Estimates for ideal, clean interfaces

## CsCl-type HoHg(110)/tetragonal Nb5Si3(101) interface
ML-estimated r²SCAN+rVV10 results
ideal work of separation (W_sep): 2.85 J/m^2

## cubic LaSe(100)/orthorhombic BiF3(100) interface
ML-estimated r²SCAN+rVV10 results
remark: this method failed a lab check: work of separation
ideal work of separation (W_sep): 1.22 J/m^2

## trigonal ZrS2(0001)/cubic Mg2Sn(110) interface
ML-estimated r²SCAN+rVV10 results
ideal work of separation (W_sep): 0.57 J/m^2

## zircon-type HfSiO4(100)/orthorhombic BaCeO3(010) interface
ML-estimated r²SCAN+rVV10 results
ideal work of separation (W_sep): 1.84 J/m^2

## AuCu3-type TmIn3(111)/cubic PbTe(100) interface
ML-estimated r²SCAN+rVV10 results
remark: this method failed a lab check: work of separation
ideal work of separation (W_sep): 0.85 J/m^2

## orthorhombic CaTiO3(001)/cubic AlP(110) interface
ML-estimated r²SCAN+rVV10 results
ideal work of separation (W_sep): 1.74 J/m^2

## R3m InSe(0001) on Pnma BaCu2S2(100)
ML-estimated r²SCAN+rVV10 results
ideal work of separation (W_sep): 0.53 J/m^2

## Pnma YCuS2(100) on Fm-3m CaSe(100)
ML-estimated r²SCAN+rVV10 results
ideal work of separation (W_sep): 0.34 J/m^2

## Pm-3m HfIr3(100) on Fm-3m Ni(111)
ML-estimated r²SCAN+rVV10 results
ideal work of separation (W_sep): 5.07 J/m^2

## Pm-3m ScRh3(100) on Fm-3m BaO(100)
ML-estimated r²SCAN+rVV10 results
remark: this method failed a lab check: work of separation
ideal work of separation (W_sep): 1.88 J/m^2

## P6/mmm TaB2(0001) on Cmcm DyCl3(001)
ML-estimated r²SCAN+rVV10 results
remark: this method failed a lab check: work of separation
ideal work of separation (W_sep): 1.08 J/m^2

## orthorhombic IrSi(011)/hexagonal NbAu2(10-10) interface
ML-estimated r²SCAN+rVV10 results
ideal work of separation (W_sep): 3.94 J/m^2

## pyrochlore Bi2Ru2O7(111)/tetragonal TiGa3(101) interface
ML-estimated r²SCAN+rVV10 results
ideal work of separation (W_sep): 2.59 J/m^2

## cubic LaPt2(111)/palmierite-type Ba3P2O8(0001) interface
ML-estimated r²SCAN+rVV10 results
remark: this method failed a lab check: work of separation
ideal work of separation (W_sep): 1.42 J/m^2

## P63/mmc Dy(10-11) on P21/m Pt6Si5(001)
ML-estimated r²SCAN+rVV10 results
ideal work of separation (W_sep): 4.09 J/m^2

## hexagonal Zr5Si3(10-10)/tetragonal CaHCl(001) interface
ML-estimated r²SCAN+rVV10 results
remark: this method failed a lab check: work of separation
ideal work of separation (W_sep): 0.74 J/m^2

## cubic ScS(100)/SiO2(100) (I-42d) interface
ML-estimated r²SCAN+rVV10 results
remark: this method failed a lab check: work of separation
ideal work of separation (W_sep): 1.94 J/m^2

## bcc Nb(110)/rock-salt NdSb(100) interface
ML-estimated r²SCAN+rVV10 results
ideal work of separation (W_sep): 2.17 J/m^2

## orthorhombic Cu3Sn(100)/orthorhombic CaAg(111) interface
ML-estimated r²SCAN+rVV10 results
ideal work of separation (W_sep): 1.81 J/m^2

## Fd-3m LaRu2(111) on R-3 NaBiO3(0001)
ML-estimated r²SCAN+rVV10 results
remark: this method failed a lab check: work of separation
ideal work of separation (W_sep): 5 J/m^2

## rhombohedral Y2C(10-14)/cubic FeRh(111) interface
ML-estimated r²SCAN+rVV10 results
ideal work of separation (W_sep): 3.14 J/m^2

## R-3m HgIn(11-20) on Fm-3m Ni(111)
ML-estimated r²SCAN+rVV10 results
ideal work of separation (W_sep): 2.45 J/m^2

## I4/mmm ZrAl3(001) on Pm-3m ScRh3(111)
ML-estimated r²SCAN+rVV10 results
ideal work of separation (W_sep): 4.3 J/m^2

## Pb(111) on CoSi(110) (FeSi structure)
ML-estimated r²SCAN+rVV10 results
remark: this method has passed no lab check, and failed one on pairs that react
separation work: 1.29 J/m^2